Approximate values: calculated results with some random noise added.

Applied to NbS2/antimonene monolayer, approximate r2SCAN+rVV10 gives the ideal work of separation (unrelaxed) as 0.6 J m-2.
Approximate r2SCAN meta-GGA E_rel (lowest found at r = 4.49 Å, q = 0, zero at the nearest pair) for the (N_O–Nb_Hf) defect complex in monoclinic HfO2: 0.49 eV.
With the approximate r2SCAN (Ansatz, on a learned potential's structure, mesh ang: 24) functional, the energy of segregation per defect for a Σ13(134) grain boundary in Ir with B at interstitial site 3, F at the roomy substitutional site and N at the tight substitutional site works out to -2.14 eV.
The approximate r2SCAN+rVV10 with HSE06 band edges functional places the conduction band offset (La4Ti3O12 relative to KPrTe2) for R-3 La4Ti3O12(0001) on R-3m KPrTe2(0001) (remark: 4f levels left out) at about 1.25 eV.
Modelling Hf migration by the interstitial mechanism in La2O3 (P-3m1, hexagonal, charge +2, unpaired electrons: 2) (remark: The lowest form's or the saddle's largest moves, in the smaller cell and then in HSE06, add up to over 0.8 Å, so HSE06's value is less sure) with approximate r2SCAN meta-GGA, one finds that the Em in the (0 0 1) plane is about 1.6 eV.
